Surrogate-model predictions

Within ML-predicted r2SCAN+rVV10, Pt3Sn(111)/NaTaO3(120) (orthorhombic perovskite structure) (remark: this method failed a lab check: a work of adhesion's change between two substrates) is found to have a work of separation of 0.91 J m⁻².

Within ML-predicted r2SCAN+rVV10, trigonal Ti3O(0001) on a cubic PrB6(111) substrate is found to have a work of separation of 3.7 J m⁻².

tetragonal Nb3Si2(110) on a cubic SrHg(110) substrate was studied in ML-predicted r2SCAN+rVV10, where its work of separation equals 2.33 J m⁻².

Within ML-predicted r2SCAN+rVV10, Fm-3m LaMg3(100) on R-3m HgIn(11-20) is found to have a work of separation of 1.92 J m⁻².

hexagonal Nb2AlC(0001) on a hexagonal CuS(0001) substrate was studied in ML-predicted r2SCAN+rVV10, where its work of separation equals 4.83 J m⁻².

Within ML-predicted r2SCAN+rVV10, monoclinic Pt6Si5(001) on an orthorhombic MgTe2O5(010) substrate (remark: this method failed a lab check: work of separation) is found to have a work of separation of 1.25 J m⁻².

Within ML-predicted r2SCAN+rVV10, tetragonal FePt(001) on an orthorhombic Ag2BaSnS4(010) substrate (remark: this method failed a lab check: work of separation) is found to have a work of separation of 2.39 J m⁻².

tetragonal V8N(110) on a cubic CdSe(100) substrate was studied in ML-predicted r2SCAN+rVV10 (remark: this method failed a lab check: work of separation), where its work of separation equals 2.71 J m⁻².

L12 PaIr3(110) on a tetragonal LaCuOSe(102) substrate was studied in ML-predicted r2SCAN+rVV10 (remark: this method failed a lab check: work of separation), where its work of separation equals 2.12 J m⁻².

rhombohedral HgIn(11-20) on a tetragonal V8N(100) substrate was studied in ML-predicted r2SCAN+rVV10, where its work of separation equals 2.99 J m⁻².

Within ML-predicted r2SCAN+rVV10, cubic MgAu(100) on a trigonal CaZn2As2(10-11) substrate (remark: this method failed a lab check: work of separation) is found to have a work of separation of 1.11 J m⁻².

cubic Laves phase PrMg2(111) on a cubic ZrO2(111) substrate was studied in ML-predicted r2SCAN+rVV10 (remark: this method failed a lab check: work of separation), where its work of separation equals 1.34 J m⁻².